Neural-network predictions for possibly hypothetical materials.

| formula | space group | method | electronic permittivity by r2SCAN |
|---|---|---|---|
| Pb4NaCs7Cl16 | #8 | ML-r²SCAN | 3.05 |